a-Sc0.16Ge0.38Se0.46; ML-HSE06 hybrid DFT (remark: a learned potential made the glass); predicted gap without tail states 2.0 eV
a-Si0.56Ga0.38Y0.06O1.78; ML-r2SCAN meta-GGA (remark: a learned potential made the glass); predicted gap with tail states 4.0 eV
a-Sc0.63Si0.33Y0.04O1.66; ML-HSE06 hybrid DFT (remark: a learned potential made the glass); predicted gap with tail states 5.5 eV
a-Ta0.1Ge0.16As0.17Se0.57; ML-r2SCAN+D3 (remark: a learned potential made the glass); predicted gap without tail states 1.6 eV